Estimates for ideal, clean interfaces

| Compound | Functional | Remark | Work of separation W<sub>sep</sub> [J m⁻²] |
|---|---|---|---|
| P42/mnm RuO2(100) on Pnma CaSnO3(100) | ML-predicted r2SCAN+rVV10 | this method failed a lab check: work of separation | 2.15 |
| Fm-3m TbAs(100) on Fm-3m Fe3Si(110) | ML-predicted r2SCAN+rVV10 | - | 2.17 |
| Ti<sub>3</sub>AlC<sub>2</sub> (0001) [P6<sub>3</sub>/mmc]/Al<sub>2</sub>O<sub>3</sub> (11-23) [R-3c] | ML-predicted r2SCAN+rVV10 | this method failed a lab check: work of separation | 2.61 |
| ZrN (100) [Fm-3m]/FePt (001) [P4/mmm] | ML-predicted r2SCAN+rVV10 | - | 2.61 |
| SrHg (110) [Pm-3m]/GaN (11-20) [P6<sub>3</sub>mc] | ML-predicted r2SCAN+rVV10 | this method failed a lab check: work of separation | 1.41 |
| HfIr<sub>3</sub> (100) [Pm-3m]/SrZrN<sub>2</sub> (10-14) [R-3m] | ML-predicted r2SCAN+rVV10 | this method failed a lab check: work of separation | 2.08 |
| P63/mmc NiSb(10-10) on R-3m PdCoO2(01-12) | ML-predicted r2SCAN+rVV10 | - | 1.13 |
| Si (100) [Fd-3m]/CaZrO<sub>3</sub> (100) [Pnma] | ML-predicted r2SCAN+rVV10 | - | 1.72 |
| I4/mcm Nb5Si3(110) on Pm-3m Ni3Si(111) | ML-predicted r2SCAN+rVV10 | - | 4.01 |
| TiGe<sub>2</sub> (111) [Fddd]/MnSb (10-10) [P6<sub>3</sub>/mmc] | ML-predicted r2SCAN+rVV10 | - | 1.52 |
| Li (110) [Im-3m]/FeAl<sub>3</sub>Si<sub>2</sub> (110) [Pbcn] | ML-predicted r2SCAN+rVV10 | - | 1.79 |
| In (101) [I4/mmm]/Ni<sub>3</sub>N (10-11) [P6<sub>3</sub>22] | ML-predicted r2SCAN+rVV10 | - | 3.25 |
| Xe (111) [Fm-3m]/WSe<sub>2</sub> (0001) [P6<sub>3</sub>/mmc] | ML-predicted r2SCAN+rVV10 | - | 0.16 |
| Hf<sub>2</sub>Si (101) [I4/mcm]/PtTe (0001) [R-3m] | ML-predicted r2SCAN+rVV10 | - | 1.81 |
| PtGe<sub>2</sub> (110) [Pnnm]/WSe<sub>2</sub> (0001) [P6<sub>3</sub>/mmc] | ML-predicted r2SCAN+rVV10 | this method failed a lab check: work of separation | 0.33 |
| Imma SiB3(100) on F-43m CdSe(100) | ML-predicted r2SCAN+rVV10 | - | 2.15 |